Estimated by a model fitted to DFT

Compound	Symmetry	Case	Theory	Remark	Result
zinc-blende gallium monoarsenide	F-43m, #216	titanium–nickel complex (Ti_Ga–Ni_i)	ML-HSE	shallow levels aren't counted	(0/+1) defect level above the top of the valence band 0.62 eV
monoclinic HfO2	P21/c	Mo on Hf's site next to interstitial K	estimated HSE	shallow levels aren't counted	(-3/-2) defect level above the top of the valence band 5.6 eV
boron nitride	F-43m, #216	copper–nickel complex (Cu_i–Ni_i)	ML-HSE	shallow levels aren't counted	(+1/+2) defect level above the top of the valence band 2.02 eV
zinc-blende gallium monophosphide	-	potassium–nitrogen complex (K_i–N_i)	estimated HSE	shallow levels aren't counted	(0/+1) defect level above the top of the valence band 0.55 eV
α-quartz SiO2	P3221	Ca on Si's site next to interstitial O	ML-estimated HSE	shallow levels aren't counted	(-1/0) defect level above the top of the valence band 2.66 eV
diamond-cubic germanium	-	arsenic–lithium complex (As_Ge–Li_i)	ML-HSE	shallow levels aren't counted	(0/+2) defect level above the top of the valence band 0.56 eV
theta-aluminum(III) oxide	-	lanthanum–titanium complex (La_Al–Ti_Al)	estimated HSE	shallow levels aren't counted	(+1/+2) defect level above the top of the valence band 0.21 eV
indium gallium zinc oxide	P2/m, #10	oxygen–silicon complex (O_Zn–Si_O), modeled as an ordered alloy	ML-predicted HSE	shallow levels aren't counted	(0/+1) defect level above the top of the valence band 2.38 eV